Surrogate-model predictions

Calculations on the (Ti_{Al} + Fe_{i}) complex in wurtzite AlN (P63mc) with estimated HSE06 yield a binding energy of the complex for Ti_{Al}⁺¹ + Fe_{i}⁺² ⇌ (Ti_{Al}–Fe_{i})⁺³ (positive if bound) of -1.12 eV.

With ML-predicted HSE06, we obtain for Ba on Si's site next to C on Si's site in α-quartz SiO2 (P3221) a binding energy of the complex for Ba_{Si}⁻¹ + C_{Si}⁰ ⇌ (Ba_{Si}–C_{Si})⁻¹ (positive if bound) of 1.89 eV.

With ML-HSE06, we obtain for C on O's site next to a vacancy of Zr in monoclinic ZrO2 (P21/c) a binding energy of the complex for neutral pair from neutral constituents (positive if bound) of 9.08 eV.

Calculations on Fe on Al's site next to Re on Al's site in α-Al2O3 (R-3c) with ML-estimated HSE06 yield a binding energy of the complex for Fe_{Al}⁰ + Re_{Al}⁺¹ ⇌ (Fe_{Al}–Re_{Al})⁺¹ (positive if bound) of 0.38 eV.